| Compound | Space group | Method | Predicted band gap [eV] |
|---|---|---|---|
| ordered Rb$_{0.5}$Na$_{0.5}$NO$_{3}$ | C2/c, #15 | ML-HSE06 | 5.26 |
| Sr$_{4}$Fe$_{2}$HfWO$_{12}$ | P4/m, #83 | ML-HSE06 | 3.25 |
| Na$_{2}$BeGeSe$_{4}$ | I$\bar{4}$, #82 | ML-GW (G0W0@r2SCAN) | 3.67 |
| Tl$_{20}$RuAs$_{3}$S$_{16}$F$_{8}$ | Amm2, #38 | ML-HSEsol | 1.33 |
| Ca$_{5}$VB$_{2}$N$_{4}$O$_{3}$ | P2$_{1}$/m, #11 | ML-HSE06 | 1.83 |
| Pa$_{7}$Tl$_{2}$HgCCl$_{23}$ | P$\bar{1}$, #2 | ML-HSE06 | 1.05 |
| HfTa$_{2}$C$_{3}$ | Immm, #71 | ML-HSE06 | 0.00 |
| Yb$_{2}$Pa$_{2}$O$_{7}$ | Fd$\bar{3}$m, #227 | ML-HSE06 | 0.04 |
| Cs$_{2}$PbI$_{2}$Cl$_{4}$ | I4/mmm, #139 | ML-HSE06 | 1.17 |
| ScGeBO$_{5}$ | C2/c, #15 | ML-HSE06 | 5.85 |
| Rh$_{9}$SnSi$_{2}$ | P4/mmm, #123 | ML-HSE06 | 0.00 |
| Rb$_{3}$InAs$_{2}$ | Pbca, #61 | ML-HSE06 | 1.05 |
| Hf$_{2}$ZrPd$_{4}$Sb$_{4}$ | I$\bar{4}$2m, #121 | ML-HSE06 | 0.91 |
| HgIn$_{4}$Sb$_{4}$Te | Cm, #8 | ML-HSE06 | 0.24 |
| Zr$_{2}$SeSI$_{2}$Br$_{2}$Cl$_{2}$ | P$\bar{1}$, #2 | ML-HSE06 | 2.37 |
| CuPt$_{5}$Au$_{3}$F$_{27}$ | P$\bar{3}$m1, #164 | ML-HSE06 | 0.00 |
| lanthanum vanadate | Pnma, #62 | ML-G0W0 with spin-orbit coupling | 5.77 |
| Tl2CrMoO6 | C2/m | ML-HSE06 | 1.65 |
| Sc3SnS6 | Cmc21 | ML-HSE06 | 0.00 |
| CuInSb | F$\bar{4}$3m, #216 | ML-HSE06 | 0.00 |
| ThSnO4 | P2/c | ML-HSE06 | 5.01 |
| In$_{6}$TeO$_{8}$ | Cmmm, #65 | ML-HSE06 | 0.59 |
| K$_{6}$Te$_{2}$S | Immm, #71 | ML-HSE06 | 2.90 |
| Gd$_{2}$(TeO$_{3}$)$_{3}$ | P2$_{1}$/c, #14 | ML-HSE06 | 4.62 |